Estimates for ideal, clean interfaces

Compound; Theory; Remark; Work of separation [J/m²]
Fm-3m titanium carbide (100) on an I4/m Ti5Se4(110) substrate; surrogate r²SCAN+rVV10; -; 1.17
Fm-3m NbC(100) on Fd-3m LiGa(100); surrogate r²SCAN+rVV10; -; 1.79
P63/mmc titanium(10-11) on a P63/mmc chromium aluminum carbide (0001) substrate; surrogate r²SCAN+rVV10; -; 4.99
I4/mmm titanium hydride (101) on a P4/nmm NdSF(001) substrate; surrogate r²SCAN+rVV10; this method failed a lab check: work of separation; 0.98
Pm-3n Nb3Te(100) on a Pnma Pd3B(001) substrate; surrogate r²SCAN+rVV10; -; 3.55
Pnma strontium metatantalate (100) on a P-4m2 AlGaAs2(100) [zincblende (110)] substrate; surrogate r²SCAN+rVV10; -; 1.45
Fd-3m Pd13Te3(111) on P-3m1 Sc2C(0001); surrogate r²SCAN+rVV10; -; 3.7
P63/mmc Lu(10-10) on Pnma NaMgF3(010); surrogate r²SCAN+rVV10; this method failed a lab check: work of separation; 0.96
I4/m Nb5Se4(100) on an Im-3m tantalum(100) substrate; surrogate r²SCAN+rVV10; -; 2.72
P63/mmc tungsten diselenide (0001) on a R-3c ferric oxide (0001) substrate; surrogate r²SCAN+rVV10; -; 0.55
zinc(0001) deposited on SrO-terminated strontium titanate (001); surrogate r²SCAN+rVV10; this method failed a lab check: a work of adhesion's change between two substrates; 0.66
P6/mmm vanadium diboride (10-12) on a Pnma germanium selenide (100) substrate; surrogate r²SCAN+rVV10; this method failed a lab check: work of separation; 2.02